{"compound": "51.5In2O3–48.5SiO2 glass (mol%)", "method": "ML-r²SCAN+rVV10", "remark": "a learned potential made the glass", "tensile modulus [GPa]": 93}
{"compound": "rhombohedral Rh4ScTm3", "space_group": "No. 166", "system": "(0001)-oriented surface", "method": "ML-r²SCAN", "E_vac − E_F [eV]": 3.25}
{"compound": "triclinic AuLaNi6O9", "space_group": "No. 2", "system": "(1 0 -2)-oriented surface", "method": "ML-r²SCAN+U", "VBM depth below vacuum [eV]": 4.76}
{"compound": "amorphous SiO2/HfO2 with an oxide layer of 75% Ca and 25% In", "method": "ML-r²SCAN", "remark": "a learned potential made the glass; this method failed a lab check; the HfO2 is largely crystalline", "shift in threshold voltage [V]": -0.733}
{"compound": "HfV/ZrO2, with 7 O/nm² at the interface", "method": "ML-r²SCAN", "remark": "a learned potential made the glass; this method failed a lab check", "WF_eff [eV]": 3.58}
{"compound": "monoclinic In3S6Sc", "space_group": "No. 11", "method": "ML-GW (G0W0 from r²SCAN)", "predicted E_g [eV]": 2.24}
{"compound": "cubic Al2Er3Ni6", "space_group": "No. 229", "system": "(1 1 1)-oriented surface", "method": "ML-RPBE", "RPBE adsorption energy of N [eV]": -1.48}
{"compound": "trigonal PSb2Y3", "space_group": "No. 164", "system": "(01-12)-oriented surface", "method": "ML-r²SCAN", "E_vac − E_F [eV]": 3.97}
{"compound": "tetragonal Cr2O7Y2", "space_group": "No. 88", "method": "ML-r²SCAN+U", "shear modulus μ [GPa]": 102}
{"compound": "monoclinic GeO8Ti3", "space_group": "No. 10", "method": "ML-r²SCAN", "r2SCAN electronic dielectric constant": 6.16}
{"compound": "Ti2AgCo", "space_group": "Fm-3m", "system": "(210) surface", "method": "ML-r²SCAN", "surface energy [J/m^2]": 1.90}
{"compound": "hexagonal Re2SW", "space_group": "No. 187", "method": "ML-r²SCAN", "shear modulus μ [GPa]": 117}